Estimated by a model fitted to DFT

We ran ML-r²SCAN+rVV10 on Pbcn V2C(110) on P63mc CdSe(11-20) (remark: this method failed a lab check: work of separation) and found that its interfacial work of separation is 2.47 J/m2.

When the rock-salt PaN (111)/fcc Al (110) interface is calculated with ML-r²SCAN+rVV10, the interfacial work of separation is 2.76 J/m2.

When the monoclinic TiO (201̄)/tetragonal ZnSnP₂ (110) interface is calculated with ML-r²SCAN+rVV10 (remark: this method failed a lab check: work of separation), the interfacial work of separation is 1.89 J/m2.

We ran ML-r²SCAN+rVV10 on the interface between Be (0001) and N-terminated MoN (112̄0) (δ-MoN type) (remark: this method has passed no lab check, and failed one on pairs that react) and found that its interfacial work of separation is 2.45 J/m2.

When P4/mmm CoPt(101) on P4/mbm Nb3B2(111) is calculated with ML-r²SCAN+rVV10, the interfacial work of separation is 4.6 J/m2.

We ran ML-r²SCAN+rVV10 on the cubic Ir (111)/cubic Li₂Te (111) interface (remark: this method failed a lab check: work of separation) and found that its interfacial work of separation is 1.19 J/m2.

When the orthorhombic TiSi (110)/rhombohedral ScBO₃ (101̄4) interface is calculated with ML-r²SCAN+rVV10 (remark: this method failed a lab check: work of separation), the interfacial work of separation is 1.25 J/m2.

We ran ML-r²SCAN+rVV10 on Pm-3m ScPd3(111) on Fm-3m DyH2(111) and found that its interfacial work of separation is 2.38 J/m2.

When P6/mmm NbAu2(11-20) on Im-3m Mo(110) is calculated with ML-r²SCAN+rVV10, the interfacial work of separation is 4.85 J/m2.

We ran ML-r²SCAN+rVV10 on the trigonal Se (101̄0)/orthorhombic ScAlN₂ (010) [wurtzite (10-10)] interface and found that its interfacial work of separation is 1.13 J/m2.

When the hexagonal PtSb (101̄0)/hexagonal Zr₅Ge₃ (101̄0) interface is calculated with ML-r²SCAN+rVV10, the interfacial work of separation is 2.91 J/m2.

We ran ML-r²SCAN+rVV10 on I4/mcm Co2B(110) on Fm-3m YH2(111) and found that its interfacial work of separation is 2.83 J/m2.